Y4Si3 (I-43d), (321) surface
functional: ML-r2SCAN+rVV10
work function: 3.19 eV

ErNi3Be2 (Imma, #74), (130)-oriented surface
functional: ML-PBEsol
work function: 4.11 eV

Hg10Pb3Br5 (Cmmm), (130) surface
functional: ML-r2SCAN
work function: 4.22 eV

Pd$_{3}$Zn$_{5}$(001) (P4/mmm, No. 123)
functional: ML-PBEsol
work function: 3.95 eV

Sr$_{2}$PtScO$_{6}$(110) (Fm-3m, No. 225)
functional: ML-r2SCAN
work function: 5.56 eV

Y4Ti4TeS4 (P21/c), (100) surface
functional: ML-r2SCAN
work function: 3.42 eV

Li$_{3}$ScSn$_{4}$(11-20) (R-3m, No. 166)
functional: ML-r2SCAN
work function: 3.89 eV

Mg$_{5}$Pt$_{2}$Sb(114) (I4/mcm, No. 140)
functional: ML-r2SCAN
work function: 3.86 eV